Predictions of a model fitted to DFT for possibly hypothetical materials (not simulated directly).

With ML-r2SCAN, quasi-harmonic to first order, we obtain for BeFeRhSi2 (I-4m2) a mean linear thermal expansion coefficient at room temperature from r2SCAN of 9.0 ppm/°C. With ML-r2SCAN, quasi-harmonic to first order, we obtain for LaAgPoO (No. 129) a mean linear thermal expansion coefficient at room temperature from r2SCAN of 16.7 ppm/°C. With ML-r2SCAN, we obtain for Zr5SiBi3 (No. 193) an average linear thermal expansion coefficient at room temperature of 10.1 ppm/°C. Calculations on Mo4C3Si (Pm-3m) with ML-r2SCAN yield an average linear thermal expansion coefficient at room temperature of 8.4 ppm/°C. With ML-r2SCAN, quasi-harmonic to first order, we obtain for ScIn2Fe3Pt2Rh4 (No. 164) a mean linear thermal expansion coefficient at room temperature from r2SCAN of 10.7 ppm/°C. With ML-r2SCAN+rVV10, quasi-harmonic to first order, we obtain for ZnGa2As2S (No. 44) a mean linear thermal expansion coefficient at room temperature from r2SCAN of 6.8 ppm/°C. Calculations on La3Zn3Ge (Imm2) with ML-r2SCAN yield an average linear thermal expansion coefficient at room temperature of 13.4 ppm/°C. Calculations on HfTi10SiSn10O32 (No. 65) with ML-r2SCAN, quasi-harmonic to first order yield a mean linear thermal expansion coefficient at room temperature from r2SCAN of 6.7 ppm/°C. Calculations on ordered Cd0.75Zn0.25S (No. 215) with ML-r2SCAN+rVV10 yield an average linear thermal expansion coefficient at room temperature of 4.6 ppm/°C. With ML-r2SCAN, quasi-harmonic to first order, we obtain for SrNi6B4 (No. 191) a mean linear thermal expansion coefficient at room temperature from r2SCAN of 10.1 ppm/°C. Calculations on Cu4Pd3Rh3Au4 (No. 164) with ML-r2SCAN, quasi-harmonic to first order yield a mean linear thermal expansion coefficient at room temperature from r2SCAN of 13.3 ppm/°C. Calculations on GdTaO4 (No. 141) with ML-r2SCAN, quasi-harmonic to first order yield a mean linear thermal expansion coefficient at room temperature from r2SCAN of 2.9 ppm/°C. Calculations on Sr2CaTi3O9 (No. 2) with ML-r2SCAN, quasi-harmonic to first order yield a mean linear thermal expansion coefficient at room temperature from r2SCAN of 10.3 ppm/°C. With ML-r2SCAN, quasi-harmonic to first order, we obtain for CsZr6C12 (P-3m1) a mean linear thermal expansion coefficient at room temperature from r2SCAN of 8.0 ppm/°C. Calculations on As2RhO5 (No. 62) with ML-r2SCAN, quasi-harmonic to first order yield a mean linear thermal expansion coefficient at room temperature from r2SCAN of 9.8 ppm/°C. Calculations on CdZn4Te5 (I-4) with ML-r2SCAN+rVV10, quasi-harmonic to first order yield a mean linear thermal expansion coefficient at room temperature from r2SCAN of 7.8 ppm/°C. Calculations on YBRh4 (No. 143) with ML-r2SCAN yield an average linear thermal expansion coefficient at room temperature of 8.6 ppm/°C. With ML-r2SCAN, quasi-harmonic to first order, we obtain for CaCl2N16 (No. 8) a mean linear thermal expansion coefficient at room temperature from r2SCAN of 33.5 ppm/°C. Calculations on LuTaO4 (No. 141) with ML-r2SCAN yield an average linear thermal expansion coefficient at room temperature of 3.3 ppm/°C. With ML-r2SCAN, quasi-harmonic to first order, we obtain for Mg5Pt10Si16 (No. 216) a mean linear thermal expansion coefficient at room temperature from r2SCAN of 8.3 ppm/°C. Calculations on Fe5Ge3 (I4/mcm) with ML-r2SCAN yield an average linear thermal expansion coefficient at room temperature of 16.8 ppm/°C. With ML-r2SCAN, we obtain for Ba4Au2Bi5 (No. 10) an average linear thermal expansion coefficient at room temperature of 18.2 ppm/°C. Calculations on Fe3GeBMo3 (No. 166) with ML-r2SCAN yield an average linear thermal expansion coefficient at room temperature of 8.2 ppm/°C. With ML-r2SCAN, we obtain for W7Pd (No. 229) an average linear thermal expansion coefficient at room temperature of 5.3 ppm/°C.